Surrogate-model predictions

## cubic Ag(110)/hexagonal TaSi2(10-10)
estimated r²SCAN+rVV10 results
work of separation: 2.32 J/m²